Predictions of a model fitted to DFT for real and hypothetical materials

compound & symmetry & functional & C$_{13}$ [GPa] \\
\hline
Ni$_4$AgPt$_3$Ba$_2$ & No. 115 & ML-r²SCAN & 74 \\
Sn$_3$Al$_3$Ta$_3$La$_6$N & No. 166 & ML-r²SCAN & 46 \\
In3Ag3Se2S4 & Pmn21 & ML-r2SCAN+rVV10 & 42 \\
Ir$_3$MnCa$_2$Si$_4$ & No. 115 & ML-r²SCAN & 119 \\